Sc2BeZnTi4 (P-6m2, #187)
functional: ML-DFT-r2SCAN
unscreened plasma energy (minimum over polarisation directions): 1.51 eV

Mo2W4In (P-1, #2)
functional: ML-DFT-r2SCAN
unscreened plasma energy (minimum over polarisation directions): 3.37 eV

Ga2Ru3Fe (Cmmm, #65)
functional: ML-DFT-r2SCAN
unscreened plasma energy (minimum over polarisation directions): 3.17 eV

Ga5NiRh4 (P4/mmm, #123)
functional: ML-DFT-r2SCAN
unscreened plasma energy (minimum over polarisation directions): 4.19 eV

AlIr6Mg (P4/mmm, #123)
functional: ML-DFT-r2SCAN
unscreened plasma energy (minimum over polarisation directions): 5.03 eV

PtNbTiHf (P4mm, #99)
functional: ML-DFT-r2SCAN
unscreened plasma energy (minimum over polarisation directions): 4.21 eV

SnGaMn (Cmmm, #65)
functional: ML-DFT-r2SCAN
unscreened plasma energy (minimum over polarisation directions): 3.93 eV

Ni4CoSi4 (I4/mmm, #139)
functional: ML-DFT-r2SCAN
unscreened plasma energy (minimum over polarisation directions): 3.60 eV

Pt3Cr2Mg2 (R-3m, #166)
functional: ML-DFT-r2SCAN
unscreened plasma energy (minimum over polarisation directions): 2.28 eV

Cu2ScHfAs4 (P4mm, #99)
functional: ML-DFT-r2SCAN
unscreened plasma energy (minimum over polarisation directions): 1.53 eV

Pt3Ru9IrNiCa (P-62m, #189)
functional: ML-DFT-r2SCAN
unscreened plasma energy (minimum over polarisation directions): 2.60 eV

Ga5Zn6Al5Ca2Sr2 (Ibam, #72)
functional: ML-DFT-r2SCAN
unscreened plasma energy (minimum over polarisation directions): 2.90 eV

Ca4Ni3Ga (Pmm2)
functional: ML-DFT-r2SCAN
unscreened plasma energy (minimum over polarisation directions): 1.92 eV

Ga5In5Al8Sc2 (P4/mmm, #123)
functional: ML-DFT-r2SCAN
unscreened plasma energy (minimum over polarisation directions): 4.65 eV

ZnCo5La12 (Immm, #71)
functional: ML-DFT-r2SCAN
unscreened plasma energy (minimum over polarisation directions): 1.81 eV

Zn3Pt4Cu (I4/mmm, #139)
functional: ML-DFT-r2SCAN
unscreened plasma energy (minimum over polarisation directions): 6.26 eV

Pt2Co (P6_3mc, #186)
functional: ML-DFT-r2SCAN
unscreened plasma energy (minimum over polarisation directions): 3.32 eV

PdY3Si3 (C2/m, #12)
functional: ML-DFT-r2SCAN
unscreened plasma energy (minimum over polarisation directions): 1.96 eV

Ni3B2 (R-3m, #166)
functional: ML-DFT-r2SCAN
unscreened plasma energy (minimum over polarisation directions): 3.92 eV

MnV3Nb2 (R-3m, #166)
functional: ML-DFT-r2SCAN
unscreened plasma energy (minimum over polarisation directions): 3.49 eV

CoGa15In8La16 (P4/mbm, #127)
functional: ML-DFT-r2SCAN
unscreened plasma energy (minimum over polarisation directions): 1.42 eV

AuMg5 (Cmcm, #63)
functional: ML-DFT-r2SCAN
unscreened plasma energy (minimum over polarisation directions): 5.69 eV

Ir4Ag3V (I4/mmm, #139)
functional: ML-DFT-r2SCAN
unscreened plasma energy (minimum over polarisation directions): 3.41 eV

Hg4Ta6Sc10C9Se5 (P6_3/mmc, #194)
functional: ML-DFT-r2SCAN
unscreened plasma energy (minimum over polarisation directions): 0.84 eV